# Output of a DFT surrogate for materials that may not exist (not calculations)

Within ML-r2SCAN+rVV10, Pnma Nb2C(201) on Amm2 KNbO3(010) (remark: this method failed a lab check) is found to have a work of separation of 1.9 J/m². ScGe2(010) [Cmcm] deposited on AlInP2(100) [P-4m2] [zincblende (110)] was studied in ML-r2SCAN+rVV10 (remark: this method failed a lab check), where its work of separation equals 1.6 J/m². Within ML-r2SCAN+rVV10, Y2C3(110) [I-43d] deposited on TiAl3(001) [I4/mmm] (remark: this method failed a lab check) is found to have a work of separation of 2.5 J/m². Within ML-r2SCAN+rVV10, YSi(010) [Cmcm] deposited on RbI(100) [Fm-3m] (remark: this method failed a lab check) is found to have a work of separation of 0.4 J/m². Within ML-r2SCAN+rVV10, Pr(0001) [P6_3/mmc] deposited on Mo(100) [Im-3m] (remark: this method failed a lab check) is found to have a work of separation of 3.2 J/m². Within ML-r2SCAN+rVV10, Si(110) [Fd-3m] deposited on ZnO(10-10) [P6_3mc] (remark: this method failed a lab check) is found to have a work of separation of 2.2 J/m². BaF2(111) [Fm-3m] deposited on GaAs(110) [F-43m] was studied in ML-r2SCAN+rVV10 (remark: this method failed a lab check), where its work of separation equals 0.6 J/m². Pt(100) [Fm-3m] deposited on ZrN(100) [Fm-3m] was studied in ML-r2SCAN+rVV10 (remark: this method failed a lab check), where its work of separation equals 3.9 J/m².